* HfSc2Al (space group No. 139), (001) facet: ML-DFT-r2SCAN surface energy 1.54 J m⁻²
* amorphous W48Sn46Ni6 oxide: ML-r2SCAN+rVV10 (remark: a learned potential made the glass) gravimetric density 6.16 g/cm^3